However they are worded, all statements below give machine-learned estimates of the named method's results, not calculations or measurements. Some random noise has been added.

Turning to an extra Sc atom between lattice sites where RhSb meets Si(001) (remark: an idealized interface), the surrogate r2SCAN bulk-to-interface transfer energy (dopant energy at the best interface site minus that in the semiconductor) amounts to -2.5 eV.
Method: surrogate r2SCAN; property: best-site segregation energy (interface minus semiconductor interior); structure: Co at an interstitial site where V3Ge meets Si(001) (remark: an idealized interface); value: -2.87 eV.
The value we adopt for the surrogate r2SCAN interfacial dopant segregation energy of the Mo (bcc)/Si(110) interface with B substituting for Si (remark: an idealized interface) is -0.9 eV.
The surrogate r2SCAN number for the energy of segregation (dopant at the optimal interface site minus dopant in the semiconductor) of an extra Cu atom between lattice sites sitting between the amorphous SiO2 film and the Si(001) surface (remark: an idealized interface; a learned potential made the glass) is -0.1 eV.
Checked the surrogate r2SCAN dopant segregation energy for an interstitial C atom at the interface of Si(111) with an overlayer of HfGe (remark: an idealized interface) and got -2.8 eV.
For the La5Si3/Ge(001) heterointerface hosting Sn on a host lattice site (remark: an idealized interface), we find the surrogate r2SCAN solute segregation energy (energy with the dopant at its preferred interface site less that with it in the semiconductor) to be -0.5 eV.
Applied to the NiGe/Si(110) interface with an interstitial Ag atom (remark: an idealized interface), surrogate r2SCAN gives the segregation energy (negative when the best interface site is more stable than a site inside the semiconductor) as about -1.5 eV.
Entry for the C_i defect at the interface of Si(001) with an overlayer of amorphous HfTiO4 (remark: an idealized interface; a learned potential made the glass): surrogate r2SCAN segregation energy per dopant atom = about -1.8 eV.
Surrogate r2SCAN puts the dopant segregation energy (best interface site relative to the semiconductor interior, negative if the interface is preferred) for a single Zr interstitial where Pt2Si meets SiGe(110) (remark: an idealized interface) at about -2.7 eV.
Checked the surrogate r2SCAN segregation energy (negative when the best interface site is more stable than a site inside the semiconductor) for the V (bcc)/Si(110) heterointerface hosting a single Mn interstitial (remark: an idealized interface) and got -3.07 eV.
As for one Te atom in place of a host Ge atom at the buried interface of C49-TiSi2-covered Ge(001) (remark: an idealized interface), the solute segregation energy (energy with the dopant at its preferred interface site less that with it in the semiconductor) with surrogate r2SCAN comes out at -3.23 eV.
With the surrogate r2SCAN functional, the best-site segregation energy (interface minus semiconductor interior) for Se substituting for Si at the SiGe3(001) face beneath a layer of amorphous Ta0.8Zr0.2O2.4 (remark: an idealized interface; a learned potential made the glass) works out to about -1.8 eV.
The value we adopt for the surrogate r2SCAN segregation energy (negative when the best interface site is more stable than a site inside the semiconductor) of As on a host lattice site at the buried interface of Au-covered Si(001) (remark: an idealized interface) is about -1.0 eV.
For the solute segregation energy (energy with the dopant at its preferred interface site less that with it in the semiconductor) of an interstitial Pd atom at the interface between TiSi2 (C54) and Ge(110) (remark: an idealized interface), surrogate r2SCAN yields -1.9 eV.
For N substituting for Ge at the Ge(110) face beneath a layer of Re (remark: an idealized interface), we find the surrogate r2SCAN dopant segregation energy (positive if the dopant prefers the semiconductor interior to every interface site) to be -3.2 eV.
The surrogate r2SCAN number for the interfacial dopant segregation energy of substitutional C on the Si site in the interfacial region of CuAl2/Si(001) (remark: an idealized interface) is -0.6 eV.
For a substitutional Ge atom where NbB meets Si(111) (remark: an idealized interface), we find the surrogate r2SCAN solute segregation energy (energy with the dopant at its preferred interface site less that with it in the semiconductor) to be about 0.5 eV.
